Estimates, from a fitted model

Columns: ML-estimated highest phonon frequency [cm⁻¹]; ML-estimated bulk modulus [GPa]; ML-estimated average atomic volume [Å³]; ML-estimated Young's modulus E [gigapascals]; ML-estimated enthalpy of formation ΔH_f [eV/atom]
Rb2Pt4O9 (rubidium platinum oxide), 679, 110, 14.74, 112, -0.95
MnO1.836S0.324H0.32, 1767, 77, 11.88, 78, -1.78
Zr0.2In0.8Se0.9 (zirconium indium selenide), 219, 30, 27.0, 39.9, -0.77
HfNCl0.92Br0.08, 663, 50, 17.64, 81, -2.07
PF3, 908, 5.1, 17.53, 9.2, -2.43
NiCrCoO4 (space group Fd-3m), 715, 170, 10.18, 167, -1.69
Ca9Sn3N2 (calcium tin nitride) (space group No. 164), 342, 50, 25.8, 82, -0.88
HoGaO3 (holmium gallium oxide), 690, 190, 11.61, 231, -3.14
NiSbSI3, 337, 18, 31.3, 25.7, -0.33
Sc0.8Zr0.2F3.4 (scandium zirconium fluoride) (space group No. 221), 601, 72, 15.05, 117, -4.18
Sr2Fe0.12Ni0.88TeO6 (space group No. 12), 755, 140, 12.34, 132, -2.27
Co3Ge2S2, 411, 120, 13.78, 176, -0.38
GdP12 (gadolinium phosphide), 539, 41, 20.0, 71, -0.34
Mg2.5Ti0.5O4, 718, 140, 10.10, 240, -3.08
Mn3H26As2N10O8, 2794, 27, 9.17, 30.9, -0.66
Hg0.98Cd0.02Te (mercury cadmium telluride), 134, 43, 33.6, 37.1, -0.17
PrSr3B3O9, 1334, 80, 13.31, 99, -3.23
F2, 1108, 4.0, 15.15, 8.9, -0.22
Mg0.91Mn2.09O4 (magnesium manganese oxide) (space group No. 227), 676, 160, 10.82, 160, -2.35
Li0.3Na1.7C2O4 (space group No. 14), 1660, 36, 11.58, 46.5, -1.73
NaYb2O5, 749, 100, 12.70, 114, -2.74
Tl0.9Pb0.1 intermetallic, 91.0, 33, 28.4, 17.4, -0.02
AsNiTa (space group No. 129), 303, 190, 14.10, 188, -0.50
Hg5As2F17, 639, 36, 15.10, 31.4, -1.80
Nb5Bi4Pt4 intermetallic, 223, 130, 20.7, 116, -0.32
Rb3SbO8, 832, 32, 16.86, 35.3, -1.20
RuO1.5Te0.5, 591, 210, 12.44, 241, -1.01
CdFe2Se3 (cadmium iron selenide), 260, 43, 23.0, 46.6, -0.45
LiBrO3, 823, 30, 13.27, 48.0, -0.74
Mn2BrCN3 (space group No. 65), 2051, 48, 15.25, 61, -0.32
Ba2MnMo0.3W0.7O6, 828, 130, 13.83, 162, -2.77
Ba11Si2N10, 871, 53, 22.3, 54, -0.95